Estimates, from a fitted model

Columns: ML-estimated thermal conductivity [W/m·K]; ML-estimated volume per atom [Å³ per atom]; ML-estimated bulk modulus B [GPa]
CaGa2Ge2, 4.6, 22, 61
CPb0.9Sn0.1, 9, 18.9, 86
KLaSn2O6 (R-3c, no. 167), 4.3, 13.4, 156
Y3Ca4ScRu2O14, 2.1, 12.6, 148
Tl5GaSe4, 0.40, 29, 22.2
K4TiO4, 1.5, 19.2, 39.0
GaFe2, 20, 12.5, 142
CeAsS, 2.1, 23, 84
Nd0.03Yb0.97VO4, 4.1, 13.0, 141
Sb0.99Ge0.01, 15, 30, 39.9
KHoTe2, 1.9, 35, 30.4
CaMoSe4, 1.7, 26, 37.7
TmFe4P12, 7.6, 13.7, 154
Ru0.92Pd0.08S2, 15, 14.9, 183
AgHoP0.15Sn0.85, 1.6, 23, 80
Ir0.12Sn0.88O2, 26, 11.7, 215
Al4Ni12S13 (I-43m, no. 217), 3.8, 15.5, 99
SnO0.13Se0.87 (Pnma, no. 62), 1.0, 26, 33.8
Na2Tl3P2Br11, 0.36, 32, 15.2
InRbO2, 4.2, 15.4, 97
Ga7LiMg3S14, 2.7, 21, 54
K2La2Sm3Ga5S16, 0.9, 24, 46.8
Cd0.7Zn0.3O, 6.2, 12.9, 138
Gd0.98Sc0.02VO4 (I41/amd, no. 141), 8, 13.7, 125